Machine-learning estimates, not calculations

With surrogate HSE06, we obtain for Cu at an interstitial site and a single O interstitial side by side in wurtzite GaN a binding energy at E_F = the valence band's top of 0.19 eV.
Calculations on a complex of Cu substituting for Hf and substitutional In on the Hf sublattice in monoclinic HfO2 with ML-HSE06 yield a complex binding energy for total charge -1 of 0.64 eV.